ML estimates (not first-principles results):

strontium aluminum oxide (Sr<sub>2</sub>Al<sub>2</sub>O<sub>5</sub>) (No. 46), N substitutional on O
functional: ML-DD-RSH-CAM
remark: further charges may be stable
(+/0) level relative to the valence band maximum: 1.82 eV